Estimates, from a fitted model

For each compound: ML-estimated forbidden gap [eV]; ML-estimated melting temperature [K]; ML-estimated compression modulus [GPa]; ML-estimated thermal conductivity κ [W/(m K)]; ML-estimated highest phonon frequency [wavenumbers]
BaCu0.95Mn0.05SeF 2.72 1345 59 1.45 278
GeTe0.61Se1.39 1.49 812 19.8 1.55 302
arsenic pentachloride (AsCl5) 3.05 248 7.6 1.33 470
K2HgS2 2.85 920 20.9 1.18 337
Cs8SnTe6 1.95 965 12.2 0.470 158
K4In4Si19 1.00 1063 63 10.8 470
Sr7BeSe8 3.46 1892 48.5 2.64 310
Cu0.1Zn1.9GeO4 (#148) 4.14 1654 117 5.8 833